ML-r²SCAN+rVV10 predicts that C₁₁H₁₁NO₄ [P1̄] has an estimated E_gap of 2.50 eV.

ML-HSE06+SOC gives Al0.5625Ga0.4375As0.3125Sb0.6875/Hg0.625Zn0.375Se on InP(001) (remark: this method failed a lab check) a CBO (Hg₀.₆₂₅Zn₀.₃₇₅Se relative to Al₀.₅₆₂₅Ga₀.₄₃₇₅As₀.₃₁₂₅Sb₀.₆₈₇₅) of -1.43 eV.

ML-r²SCAN with hybrid band edges predicts that the Ba₂P₂O₅/4H-SiC heterojunction (remark: a learned potential made the glass; this method failed a lab check) has a CBO (Ba₂P₂O₅ relative to 4H-SiC) of 1.72 eV.

ML-r2SCAN meta-GGA gives Zr₂GeBi₆SbTe₉Pb [P4mm] an incompressibility of 39.3 GPa.

ML-r2SCAN meta-GGA predicts that amorphous HfBSiOx (Hf:B:Si = 74:21:5) (remark: a learned potential made the glass) has a static k value of 14.9.

ML-r²SCAN+rVV10 gives amorphous Si67Ta33 oxide (remark: a learned potential made the glass) a formation energy E_f of -2.97 eV per atom.

ML-r2SCAN meta-GGA predicts that a neutral Mg vacancy defect in NdMg₂B₉ [P4/mmm] (magnesium chemical potential at its upper limit) has a formation energy of 1.36 eV.

ML-r²SCAN+rVV10 with HSE06 band edges predicts that the Sb(0001)–single-layer GaSe interface (remark: this method failed a lab check) has a barrier height ΦBn of 0.80 eV.

ML-r2SCAN meta-GGA gives Au and Si on each other's sites in Ni3AuSi6 [R-3m] (charge: 0) a formation energy of a pair of neighbouring anti-site defects of 1.47 eV.

ML-r²SCAN+rVV10 gives a hexagonal VP(101̄0)/fluorite ThO₂(111) junction (remark: this method failed a lab check) a work of separation (WoS) of 0.83 J m-2.

ML-r2SCAN meta-GGA predicts that amorphous Fe83Zr17 oxynitride with 21% N (remark: a learned potential made the glass) has a static k value of 18.5.

ML-HSE06+SOC predicts that AlAs/In0.5625Al0.4375As0.9375P0.0625 on GaSb(001) (remark: this method failed a lab check) has a VBO (AlAs relative to In₀.₅₆₂₅Al₀.₄₃₇₅As₀.₉₃₇₅P₀.₀₆₂₅) of -0.08 eV.

an ML model of the study of a defect (r²SCAN+rVV10, against HSE06's band edges) predicts that Y incorporated on the Tb sublattice in TbMgB₅O₁₀ [P2₁/c] (remark: further charges may be stable) has a mid-gap defect formation energy in the most favourable chemical-potential limit of 0.11 eV.

ML-r²SCAN+rVV10 with HSE06 band edges predicts that tetragonal AlGaAs₂(112) [zincblende (110)] grown on chalcopyrite CuInTe₂(001) has a VBO (AlGaAs₂ relative to CuInTe₂) of -0.48 eV.

an ML model of a dielectric-dependent hybrid+SOC predicts that the β-Ga₂O₃/β-Ga₁.₇₅Al₀.₂₅O₃ heterojunction on a (010) β-Al₁.₅In₀.₂₅Ga₀.₂₅O₃ substrate (remark: this method failed a lab check) has a CBO (β-Al₀.₂₅Ga₁.₇₅O₃ relative to β-Ga₂O₃) of 0.25 eV.

ML-r²SCAN+rVV10 gives the NaYS₂ (135) surface [Fdd2] an ionization potential (IP) of 5.36 eV.